ML-HSE06 with spin–orbit coupling gives the In0.25Ga0.75As0.1875Sb0.8125/InP heterojunction, coherently strained to (001)-oriented Al0.5625Ga0.4375Sb a predicted second layer's gap of 0.78 eV. ML-r2SCAN+rVV10 and r2SCAN gives orthorhombic GaBiSe3 in Cmc21, orthorhombic a largest thickness coupling k2 of 1.33 %. ML-r2SCAN predicts that monoclinic V2Nb4CrSiO20 in P2, monoclinic has a magnetic moment of 0.000 μB/atom. ML-r2SCAN gives TiNb7V32Ir24 in P42/mcm an elastic constant (C66) of 114.0 GPa. ML-r2SCAN gives ScTlGe2O8 in I-4m2 a density of 6.06 g/cm³. ML-r2SCAN gives HfZrGe in Fmmm a rms Fermi velocity of 4.91 ×10⁵ m/s. ML-r2SCAN shifted to the HSE06 gap gives rhombohedral MoMgCa2O6 in R3, rhombohedral a refractive index at 589 nm (along c) of 2.18. ML-r2SCAN with HSE06 band edges predicts that InGaP2(001) covered by Ti2Pd3 (remark: this method failed a lab check) has a hole barrier of 0.97 eV. ML-r2SCAN gives monoclinic HfZnGeSb2S2 in C2, monoclinic a largest harvesting figure of 0.71 GPa. ML-r2SCAN+rVV10 gives La4IrAs2 in I-42d a formation energy with spin-orbit coupling of -1.26 eV/atom. ML-r2SCAN+rVV10 shifted to the HSE06 gap gives rhombohedral As3Au3BrCl13 in R3, rhombohedral an onset of direct absorption at 10 per μm of 3.30 eV. ML-r2SCAN gives tetragonal RhRu6Pd2Ag3Ca12 in I41md, tetragonal an elastic constant (C11) of 110 GPa.